Machine-learning estimates, not calculations

[ML-r2SCAN+rVV10] film of tetragonal ZrAl₃(001) on tetragonal FePt(100): separation work = 4.3 J m⁻²
[ML-r2SCAN+rVV10] film of cubic TiW(100) [bcc (100)] on tetragonal GeO₂(100) (remark: this method failed a lab check: work of separation): separation work = 4.1 J m⁻²
[ML-r2SCAN+rVV10] film of tetragonal NbP(001) on cubic LaNi₂(100): separation work = 3.3 J m⁻²
[ML-r2SCAN+rVV10] V(110) on PbO(001) (litharge structure) (remark: this method failed a lab check: a work of adhesion's change between two substrates): ideal work of separation (W_sep) = 0.9 J m⁻²
[ML-r2SCAN+rVV10] film of 1T'-MoTe₂(001) on monoclinic Co₂Al₉(101): separation work = 1.3 J m⁻²
[ML-r2SCAN+rVV10] film of 413 MAX phase AlTi₄N₃(0001) on pyrite-type PdSb₂(111): separation work = 3.4 J m⁻²
[ML-r2SCAN+rVV10] film of rhombohedral RbPrSe₂(0001) on hexagonal InN(101̄0): separation work = 0.5 J m⁻²
[ML-r2SCAN+rVV10] P42/mnm TaO2(110) on Pm-3n W(100): separation work = 2.7 J m⁻²